Properties predicted by machine learning for possibly hypothetical materials

When BeGaSiP3(101) (C2) (from the bulk band edges) is calculated with ML-r²SCAN, the E_vac − E_VBM is 5.66 eV.